Estimated by a model fitted to DFT

At the estimated r2SCAN level, Li migration by the vacancy mechanism in SiC in P63mc (4H, on Si's site, paired with a vacancy of Si, charge -3) shows a migration barrier of 3.34 eV.